Approximate values from a learned model

the Li3PO4(110)/V(110) interface was studied in ML-r2SCAN+rVV10 with HSE06 band edges, where its electron barrier equals 3.49 eV. Sc15Ti4V5N12 (Cmm2) was studied in ML-r2SCAN+rVV10, where its predicted band gap equals 0.00 eV. the GaPO4(01−12)/K(110) interface was studied in ML-r2SCAN+rVV10 with HSE06 band edges, where its electron barrier equals 1.63 eV. A dilute W dopant in cubic Pt (platinum) (Pm-3n) was studied in ML-r2SCAN meta-GGA, where its heat of solution from its element equals -1.79 eV. Within ML-HSE06 hybrid DFT, bromine on the sulfur site (Br(S)) in tetragonal Hg2MnZnS4 (I-42m) (remark: further charges may be stable) is found to have a transition level above valence band (+1/0) of 1.50 eV. Within ML-r2SCAN+rVV10, Cs6Rb4Sn5Ge5Br30 (Fm-3m) is found to have a mean electron mass of 0.256 m_e. cubic CaCu3Al2Ta2O12 (Pn-3) was studied in ML-r2SCAN meta-GGA, where its bulk modulus equals 228 GPa. Within ML-r2SCAN meta-GGA, a CoSi2/O-terminated diamond(100) Schottky junction is found to have an interface energy of -1.57 J/m². Within ML-HSE06 + spin-orbit coupling, an InAsP (68.75% P)/InGaAs (56.25% In) heterostructure, coherently strained to (001)-oriented GaSb (remark: this method failed a lab check) is found to have an electron barrier from the first layer into the second of -0.25 eV. Within ML-r2SCAN+U, monoclinic Sc16W7O46 (C2/m) is found to have a predicted band gap of 1.46 eV. Within ML-r2SCAN meta-GGA, tetragonal HfTiZnIn (P4mm) is found to have a plasma frequency of 3.73 eV. The (0001) surface of AlSiTe3 (P-31m) was studied in ML-r2SCAN+D4, where its ionization energy equals 5.59 eV.